Machine-learning estimates, not calculations

[ML-r2SCAN+rVV10] TiSi (001) (Pnma) covered by Re (0001) (P63/mmc): work of separation = 4.23 J/m²
[ML-r2SCAN+rVV10] Nb3Au (100) (Pm-3n) covered by Mo2GaC (0001) (P63/mmc): work of separation = 5.1 J/m²
[ML-r2SCAN+rVV10] AgScO2 (0001) (R-3m) covered by Nb (110) (Im-3m) (remark: this method failed a lab check: work of separation): work of separation = 2.29 J/m²
[ML-r2SCAN+rVV10] Pnma Cr3C(001) on Pna21 MgGeN2(100) (remark: this method failed a lab check: work of separation): work of separation = 3.72 J/m²
[ML-r2SCAN+rVV10] P-6m2 TaN(10-10) on Fm-3m LaSb(100): work of separation = 1.22 J/m²
[ML-r2SCAN+rVV10] Ni (001) on an α-cristobalite-type SiO2 (111) substrate (remark: this method failed a lab check: a work of adhesion's change between two substrates): work of separation = 1.09 J/m²
[ML-r2SCAN+rVV10] Si (111) (Fd-3m) covered by BaZnOS (001) (Cmcm): work of separation = 1.27 J/m²
[ML-r2SCAN+rVV10] AlAs (111)A (F-43m) covered by CaIn2P2 (0001) (P63/mmc): work of separation = 1.22 J/m²
[ML-r2SCAN+rVV10] MgAl2O4 (111) (Fd-3m) covered by Al (111) (Fm-3m) (remark: this method failed a lab check: work of separation): work of separation = 2.34 J/m²
[ML-r2SCAN+rVV10] CdS (100) (F-43m) covered by ZnGa2O4 (100) (Fd-3m): work of separation = 2.02 J/m²
[ML-r2SCAN+rVV10] HfMo2 (100) (Fd-3m) covered by Ba3SnO (100) (Pm-3m): work of separation = 2.58 J/m²
[ML-r2SCAN+rVV10] Ag (111) on a KBr (110) substrate (remark: this method failed a lab check: a work of adhesion's change between two substrates): work of separation = 0.41 J/m²